Ru2NiTi3 [No. 123] by ML-r2SCAN → shear modulus 91 GPa
amorphous SiO2/HfO2 gate stack with 50% W–50% P oxide dipole layer by ML-r2SCAN (remark: a learned potential made the glass; this method failed a lab check; the HfO2 is largely crystalline) → threshold shift -0.342 V
DyLaSiO5 [No. 15] by ML-r²SCAN+rVV10 (remark: 4f levels left out) → estimated band gap 5.16 eV
crystalline Rh3Pt gate on amorphous HfO2, with 2 interfacial O atoms per nm² by ML-r2SCAN (remark: a learned potential made the glass) → unrelaxed work of separation 1.67 J/m²
Zn16Ag7TlB8O32 [No. 121], (110) surface plane by ML-r2SCAN → surface energy 0.86 J/m²
Fe (110)/HfO2 (−111) (baddeleyite type) interface by ML-r²SCAN+rVV10 with HSE06 band edges → electron barrier 1.89 eV
P6/mmm ScB2(10-11) on Fm-3m SrO(100) by ML-r²SCAN+rVV10 (remark: this method failed a lab check) → work of separation 0.96 J/m²
amorphous C95H5 (at.%, ρ = 3.367 g/cm³) by ML-r²SCAN+rVV10 (remark: a learned potential made the glass) → Young's modulus 723 GPa
Al0.75Ga0.25As0.875P0.125/In0.0625Al0.9375As0.75P0.25 interface on a (110) GaP substrate by ML-HSE06 + SOC (remark: this method failed a lab check) → hole barrier from the first layer into the second 0.16 eV
Zn0.625Mg0.375S0.9375Te0.0625/AlP interface on a (001) GaAs substrate by ML-HSE06 + SOC (remark: this method failed a lab check) → hole barrier from the first layer into the second -0.54 eV
GaAgO2 [No. 147] by ML-r2SCAN → mean lattice thermal conductivity with one isotope of each element at 300 K by the Boltzmann equation in r2SCAN 9.2 W/(m K)
amorphous (Ta2O5)0.339(Y2O3)0.314(ZrO2)0.347 by ML-r²SCAN with HSE06's shift (remark: a learned potential made the glass; this method failed a lab check) → estimated Tauc gap 4.95 eV